{"compound": "cubic Zr3Ga2SiN", "space_group": "#227", "method": "ML-r²SCAN", "bulk modulus [GPa]": 147}
{"compound": "tetragonal Y2Au3Co4Bi", "space_group": "#107", "method": "ML-r²SCAN", "estimated band gap [eV]": 0.00}
{"compound": "hexagonal ordered Sr0.5Ca0.5Pt", "space_group": "#187", "method": "ML-r²SCAN", "estimated band gap [eV]": 0.00}
{"compound": "amorphous Si8Sb16Te74Se2", "method": "ML-r2SCAN with HSE06's shift", "remark": "a learned potential made the glass; this method failed a lab check", "estimated Tauc gap [eV]": 0.64}
{"compound": "K2Mo2O7", "space_group": "P21/c", "method": "ML-r²SCAN", "hole mass [m_e]": 6.7}
{"compound": "cubic Fr2SiBr6", "space_group": "#225", "method": "ML-r2SCAN+rVV10", "shear modulus [GPa]": 7.3}
{"compound": "hexagonal Ba4OBr6", "space_group": "#186", "method": "ML-r2SCAN+U", "bulk modulus [GPa]": 27.8}
{"compound": "trigonal Y2Al2CrPdPt2", "space_group": "#156", "method": "ML-r²SCAN", "shear modulus [GPa]": 44.2}
{"compound": "orthorhombic CuHg2PI2", "space_group": "#43", "method": "ML-HSE", "estimated band gap [eV]": 1.83}
{"compound": "trigonal Cr37Te36", "space_group": "#143", "system": "(10-10)-oriented surface", "method": "ML-r²SCAN", "work function [eV]": 4.78}
{"compound": "amorphous 71.5SiO2-21.2In2O3-7.3ZnO (mol%)", "method": "ML-r²SCAN", "remark": "a learned potential made the glass", "static dielectric constant": 7.8}
{"compound": "InAsP (P content 87.5%)–In0.1875Al0.625Ga0.1875As0.6875Sb0.3125 heterointerface on a (110) AlP0.3125Sb0.6875 substrate", "method": "ML-HSE06+SOC", "remark": "this method failed a lab check", "electron barrier from the first layer into the second [eV]": 0.58}
{"compound": "trigonal C3Bi2Se2", "space_group": "#164", "method": "ML-r²SCAN", "energy of formation [eV/atom]": -0.10}
{"compound": "monoclinic RuTaO5", "space_group": "#14", "method": "ML-r²SCAN", "mean lattice thermal conductivity with one isotope of each element at 300 K by the Boltzmann equation in r2SCAN [W/(m K)]": 11.1}
{"compound": "ThP(100) [Fm-3m] covered by PbS(100) [Fm-3m]", "method": "ML-r2SCAN+rVV10", "remark": "this method failed a lab check", "work of separation [J/m²]": 1.15}
{"compound": "InAlN (In content 12.5%)–In0.0625Al0.1875Ga0.75N heterointerface on a (0001) GaN substrate", "method": "ML-HSE06+SOC", "remark": "this method failed a lab check", "hole barrier from the first layer into the second [eV]": -0.39}